Estimated by a model fitted to DFT

bixbyite In2O3, complex of Te occupying one O site and substitutional Hf on the In site at nearest-neighbour separation | ML-predicted HSE06 | energy lowering upon pairing, Hf_In(+1) + Te_O(0) → Hf_In–Te_O(+1): 0 eV